Zr2Mn5Cu3Rh10 (P-31m) by ML-r²SCAN → ωp,min 2.6 eV
Y5Pd2Te2 (Cmcm) by ML-r²SCAN → ωp,min 1.4 eV
La2MgIr4Ge3 (P-4m2) by ML-r²SCAN → ωp,min 3.2 eV
Sc₄Zn₃Ga (P4/mmm) by ML-r²SCAN → ωp,min 3.3 eV
Sc₉Fe₃Cu₁₂Mo₄Pt₄ (P1) by ML-r²SCAN → ωp,min 1.6 eV
Ru₄Nb₁₃O₄₄ (I-4) by ML-r²SCAN → ωp,min 0.2 eV
Fe3Ni (Pnma) by ML-r²SCAN → ωp,min 5.5 eV
Nb₃Ti₆N (Cmc2₁) by ML-r²SCAN → ωp,min 1.8 eV
Ba2MgIr4Sb3 (P-4m2) by ML-r²SCAN → ωp,min 2.8 eV
V5BiSn3 (P21/m) by ML-r²SCAN → ωp,min 1.1 eV
Sr2NdRhO6 (P21/c) by ML-r²SCAN → ωp,min 1.1 eV
MgNi15Al4 (P4/mmm) by ML-r²SCAN → ωp,min 3.2 eV
Pt9Cu3C5 (Pmmn) by ML-r²SCAN → ωp,min 2.3 eV
ZrTi3Ga2Rh8 (Cc) by ML-r²SCAN → ωp,min 1.7 eV
Ta₃Ti₁₈Al₁₀V₅ (I4/mmm) by ML-r²SCAN → ωp,min 1.3 eV
ZrV7Ni4Pt4N4 (Pmmm) by ML-r²SCAN → ωp,min 1.5 eV